Approximate values from a learned model for materials that may not exist:

With ML-DFT (r2SCAN), we obtain for Na5DyMo4O16 (I41/a) (remark: 4f levels left out) a predicted smallest direct gap of 4.4 eV.